Task: estimate the ML-RPBE result for the (01-11) surface of Sn6ZrO8 (P-3).
Answer: adsorption energy of H by RPBE 0.53 eV

Task: estimate the ML-r2SCAN result for a-Al17.6Si9.9Ge6.6B2.6O63.3 (remark: a learned potential made the glass).
Answer: static dielectric constant 6.31

Q: What does ML-r2SCAN give for the (0001) face of RbGaMo2O8 (P-3m1)?
A: The ionization potential is 6.46 eV.

Task: estimate the ML-r2SCAN result for Hf2Zr8Co6C4N (Fm-3m).
Answer: plasma frequency 1.66 eV

Q: What does ML-r2SCAN give for NbCoAs2 (Pnma)?
A: The formation energy is -0.43 eV per atom.

Q: What does ML-r2SCAN give for a crystalline PtW electrode on HfO2 (remark: a learned potential made the glass)?
A: The unrelaxed work of separation is 2.88 J/m².

Q: What does ML-r2SCAN+rVV10 give for the (100) face of HfSnSe3 (P2_1/c)?
A: The ionization potential is 5.06 eV.

Q: What does ML-r2SCAN+rVV10 give for Fm-3m Xe(100)/Pm-3m HfIr3(100) (remark: this method failed a lab check)?
A: The work of separation is 0.41 J/m².

Q: What does an ML model of a dielectric-dependent hybrid + spin-orbit coupling give for AgTaO3/Ba0.5Sr0.5TiO3 on SrTiO3(001) (remark: this method failed a lab check)?
A: The hole barrier from the first layer into the second is 0.29 eV.

Q: What does ML-r2SCAN give for La6AlGe2 (Immm)?
A: The mean linear thermal expansion at 300 K is 11.2 ppm/K.

Q: What does ML-r2SCAN give for CaLa2Zr (Fmmm)?
A: The plasma frequency is 2.68 eV.

Q: What does ML-HSE06, on the structure from r2SCAN give for Dy2Be6Al3TeN3O8 (P-3m1)?
A: The electronic permittivity in HSE06 is 4.04.

Q: What does ML-r2SCAN give for CuSiC4N4 (P-43m)?
A: The electronic permittivity by r2SCAN is 2.97.

Q: What does ML-r2SCAN give for Li2Mg3F8 (P2) (300 K)?
A: The isotopically pure lattice thermal conductivity is 6.2 W/(m K).

Task: estimate the ML-r2SCAN+rVV10 result for Pa-3 SrN2O6(110) on Cmcm NiB(010) (remark: this method failed a lab check).
Answer: work of separation 0.48 J/m²

Q: What does ML-r2SCAN, quasi-harmonic to first order give for Er2ZnGe3 (Pnma)?
A: The mean linear thermal expansion at 300 K by r2SCAN is 13.2 10⁻⁶/K.

Task: estimate the ML-r2SCAN+rVV10 result for 2L-P2IS2 (remark: this method failed a lab check).
Answer: work of separation 0.219 J/m²

Task: estimate the ML-r2SCAN result for a-Nb22.6La8.4O69 (remark: a learned potential made the glass).
Answer: static dielectric constant 22.9

Q: What does ML-r2SCAN+U give for Ra4Gd2VMo2O13 (Pna2_1)?
A: The formation energy is -2.95 eV per atom.

Task: estimate the ML-PBEsol result for Sc2Ta3TiN6 (P6_3/mcm).
Answer: bulk modulus 296 GPa

Task: estimate the ML-r2SCAN result for the (10-10) surface of ScRh6P4 (P-6).
Answer: work function 4.46 eV

Q: What does ML-PBEsol give for Cu4RuSi5 (Pmma)?
A: The shear modulus is 70 GPa.

Q: What does ML-r2SCAN give for the dilute limit of W doping in hafnium metal (P6_3/mmc)?
A: The heat of solution from its element is 1.38 eV.

Q: What does ML-HSE06 give for amorphous Si22Te58Se20 (remark: a learned potential made the glass)?
A: The estimated gap without tail states is 1.72 eV.